Predictions of a model fitted to DFT for real and hypothetical materials:

When RbAg₂YBr₆ (#146) is calculated with ML-r²SCAN+rVV10, the me* is 0.36 m0. When amorphous 32.3Nb₂O₅-25.2La₂O₃-42.5BaO (mol%) is calculated with ML-DFT (r2SCAN) (remark: a learned potential made the glass), the static relative permittivity εr is 18.4. When a neutral Ni monovacancy in Sc₂NiPt₃ (#47) (at the Ni-rich extreme) is calculated with ML-DFT (r2SCAN), the E_f is 0.83 eV. We ran ML-DFT (r2SCAN) on C₁₃H₁₈O₂S₅ (#15) and found that its r2SCAN-calculated ε_inf is 3.06. When TiNiAg2 (P4/mbm) is calculated with ML-DFT (r2SCAN), the ωp is 3.82 eV. When Cu on the Te site in BiCuTeS₃ (#23) is calculated with ML-hybrid DFT (HSE06) (remark: further charges may be stable), the acceptor level (0/-1) above Ev is 0.59 eV. When interstitial O in Y3AlSnO8 (C2/m) is calculated with an ML model of the study of a defect (r²SCAN, against HSE06's band edges) (remark: further charges may be stable), the defect formation energy for a midgap Fermi level, minimized over the allowed atomic chemical potentials is 1.74 eV. When largely disordered SrCa on amorphous ZrO2 is calculated with ML-DFT (r2SCAN) (remark: a learned potential made the glass; this method failed a lab check), the metal gate effective work function is 3.45 eV.